Estimated by a model fitted to DFT

Within estimated r2SCAN+rVV10, hexagonal Ti₃Al(0001) on orthorhombic TiGe₂(010) is found to have an interfacial work of separation of 3.4 J m⁻². Within estimated r2SCAN+rVV10, hexagonal AuSn(10-11) on tetragonal TaO₂(110) is found to have an interfacial work of separation of 1.23 J m⁻². Within estimated r2SCAN+rVV10, tetragonal CoSn₂(100) on orthorhombic TiGe₂(111) is found to have an interfacial work of separation of 1.6 J m⁻². Within estimated r2SCAN+rVV10, Fm-3m Co(111) on Fm-3m NaCl(100) (remark: this method failed a lab check: work of separation) is found to have an interfacial work of separation of 0.47 J m⁻². Pm-3m TiTc(100) on Fd-3m LuIr2(110) was studied in estimated r2SCAN+rVV10, where its interfacial work of separation equals 5.03 J m⁻². Within estimated r2SCAN+rVV10, rhombohedral NaLuS₂(10-14) on orthorhombic LiC(011) is found to have an interfacial work of separation of 0.66 J m⁻². Within estimated r2SCAN+rVV10, rhombohedral RbTbSe₂(10-11) on SiO₂(100) [P4₁2₁2] is found to have an interfacial work of separation of 1.67 J m⁻². Within estimated r2SCAN+rVV10, hexagonal NbSi₂(10-10) on cubic Ba₃SnO(110) is found to have an interfacial work of separation of 1.57 J m⁻². Within estimated r2SCAN+rVV10, orthorhombic Cr₃C₂(001) on orthorhombic BaCO₃(101) (remark: this method failed a lab check: work of separation) is found to have an interfacial work of separation of 0.85 J m⁻². Within estimated r2SCAN+rVV10, cubic Sc₄C₃(110) on cubic Cs₂GeF₆(110) is found to have an interfacial work of separation of 0.91 J m⁻². Within estimated r2SCAN+rVV10, cubic LaMg₂(110) on orthorhombic SrGd₂O₄(001) (remark: this method failed a lab check: work of separation) is found to have an interfacial work of separation of 1.6 J m⁻². Sb(0001) on BaF2(110) (fluorite structure) was studied in estimated r2SCAN+rVV10 (remark: this method failed a lab check: a work of adhesion's change between two substrates), where its interfacial work of separation equals 0.2 J m⁻². cubic TlBr(110) on cubic ZrOS(100) was studied in estimated r2SCAN+rVV10, where its interfacial work of separation equals 1.22 J m⁻². Fm-3m Ir(111) on R-3c AlF3(0001) was studied in estimated r2SCAN+rVV10 (remark: this method failed a lab check: work of separation), where its interfacial work of separation equals 0.47 J m⁻². Within estimated r2SCAN+rVV10, orthorhombic Pd₃B(110) on hexagonal Ru(10-11) is found to have an interfacial work of separation of 4.26 J m⁻². Within estimated r2SCAN+rVV10, orthorhombic Ni₂Si(001) on cubic Au(110) is found to have an interfacial work of separation of 2.89 J m⁻².